Properties predicted by machine learning for known or invented materials (not simulated directly)

## palladium(111)/lead iodide monolayer
ML-r2SCAN+rVV10 with HSE06 band edges results
remark: this method failed a lab check
E<sub>c</sub> − E<sub>F</sub> at the interface: 0.66 eV

## titanium carbide (100)/WSSe monolayer (Se side down)
ML-r2SCAN+rVV10 with HSE06 band edges results
remark: this method failed a lab check
E<sub>c</sub> − E<sub>F</sub> at the interface: 1.20 eV

## monolayer GaS on Hf(0001)
ML-r2SCAN+rVV10 with HSE06 band edges results
remark: this method failed a lab check
E<sub>c</sub> − E<sub>F</sub> at the interface: 1.67 eV

## cobalt disilicide (110)/tin monosulfide monolayer
ML-r2SCAN+rVV10 with HSE06 band edges results
remark: this method failed a lab check
E<sub>c</sub> − E<sub>F</sub> at the interface: 1.10 eV